Mn2Pd6Ag (C2/m) by ML-r2SCAN → room-temperature resistivity 14.5 uOhm cm
Ni with Zn in solid solution (750 K) by ML-r2SCAN → Gibbs free energy of grain boundary segregation -0.17 eV
LiI(100)/Bi2Se3(0001) stack by ML-r²SCAN+rVV10 with HSE06 band edges → valence band offset Ev(LiI) − Ev(Bi2Se3) -0.36 eV
C2/m Hf2Te(001) on P3221 SiO2(10-10) by ML-r²SCAN+rVV10 (remark: this method failed a lab check) → ideal work of separation (W_sep) 1.91 J m⁻²
strontium fluorapatite (Sr5(PO4)3F), Sr vacancy hopping, ion charge: 2, path: the easiest by ML-HSE06 on a learned potential's paths → diffusion barrier 1.67 eV
MgBeSiO4 (P-1), (011) surface plane, from the bulk band edges by ML-r²SCAN+U → ionization energy 7.45 eV
Mg2GaSbN4 (Pmn21), (120) surface plane, from the bulk band edges by ML-r2SCAN → ionization energy 5.23 eV
In0.4375Ga0.5625Sb/In0.3125Al0.3125Ga0.375Sb on InP(001) by ML-HSE06 + spin-orbit coupling (remark: this method failed a lab check) → valence band offset Ev(In0.4375Ga0.5625Sb) − Ev(In0.3125Al0.3125Ga0.375Sb) 0.18 eV